# Estimates from a network trained on simulations for possibly hypothetical materials (not simulated directly)

At the ML-r2SCAN+rVV10 level, C<sub>13</sub>H<sub>9</sub>LaNO<sub>5</sub> [Imma] shows a m<sub>e</sub>* of 8.2 m₀.

According to ML-r2SCAN+U+rVV10, K<sub>9</sub>Na<sub>3</sub>Mn<sub>2</sub>At<sub>12</sub>Cl<sub>4</sub> [R-3m] has a m<sub>e</sub>* of 0.34 m₀.

According to ML-r2SCAN+rVV10, CsLiMgO<sub>2</sub> [I-4m2] has a m<sub>e</sub>* of 0.44 m₀.

According to ML-r2SCAN+rVV10, K8Ni3P6SeS18 [P21/c] has a m<sub>e</sub>* of 17.7 m₀.

At the ML-r2SCAN, without spin-orbit coupling, over all directions level, Cu<sub>3</sub>GaAl<sub>8</sub>O<sub>15</sub> [P1] shows a m<sub>e</sub>* of 0.54 m₀.

At the ML-DFT-r2SCAN level, ScPO<sub>3</sub> [P-4] shows a m<sub>e</sub>* of 1.89 m₀.

According to ML-r2SCAN+rVV10, RbTl<sub>2</sub>ZnBr<sub>5</sub> [I4/mcm] has a m<sub>e</sub>* of 0.56 m₀.

At the ML-DFT-r2SCAN level, CaLa<sub>2</sub>F<sub>8</sub> [I4/mmm] shows a m<sub>e</sub>* of 16.4 m₀.

According to ML-r2SCAN+rVV10, SrMg<sub>2</sub>Cl<sub>6</sub>·12H<sub>2</sub>O [R-3] has a m<sub>e</sub>* of 0.47 m₀.

At the ML-DFT-r2SCAN level, Ba<sub>2</sub>PbTeO<sub>6</sub> [C2/m] shows a m<sub>e</sub>* of 0.45 m₀.

According to ML-r2SCAN+U, BaNiMo2O8 [P2/c] has a m<sub>e</sub>* of 5.2 m₀.

At the ML-r2SCAN+rVV10 level, N<sub>15</sub>H<sub>15</sub>AsPdO<sub>3</sub>Si [P-1] shows a m<sub>e</sub>* of 17.4 m₀.

At the ML-DFT-r2SCAN level, Sr4MgFe2O6Se2 [P-4m2] shows a m<sub>e</sub>* of 23.4 m₀.

At the ML-r2SCAN+rVV10 level, HgScInSe<sub>3</sub> [Cmcm] shows a m<sub>e</sub>* of 0.55 m₀.

At the ML-DFT-r2SCAN level, Ba<sub>2</sub>P<sub>2</sub>O<sub>7</sub>·2H<sub>2</sub>O [P-1] shows a m<sub>e</sub>* of 0.51 m₀.

At the ML-r2SCAN+rVV10 level, C<sub>12</sub>H<sub>20</sub>F<sub>2</sub>N<sub>2</sub>OSn [P-1] shows a m<sub>e</sub>* of 5.7 m₀.

According to ML-DFT-r2SCAN, AgOsAsS<sub>2</sub> [P2<sub>1</sub>/c] has a m<sub>e</sub>* of 0.57 m₀.

According to ML-HSE06 with spin-orbit coupling where it matters, over all directions, BeInNS [R3m] has a m<sub>e</sub>* of 0.246 m₀.

According to ML-DFT-r2SCAN, K2TlPaF8 [I-4m2] has a m<sub>e</sub>* of 36 m₀.

According to ML-r2SCAN+rVV10, tetragonal KRb2VSe4 [I-42m] has a m<sub>e</sub>* of 1.49 m₀.

According to ML-r2SCAN+U, SrCo2S4 [Pmmn] has a m<sub>e</sub>* of 1.07 m₀.

At the ML-r2SCAN+rVV10 level, CrAg<sub>2</sub>P<sub>12</sub>S<sub>9</sub>Br<sub>3</sub> [C2/c] shows a m<sub>e</sub>* of 10.3 m₀.

According to ML-r2SCAN+rVV10, CuCd<sub>3</sub>AlTe<sub>5</sub> [C222<sub>1</sub>] has a m<sub>e</sub>* of 0.115 m₀.

According to ML-r2SCAN+rVV10, C13H22O2 [Cc] has a m<sub>e</sub>* of 6.6 m₀.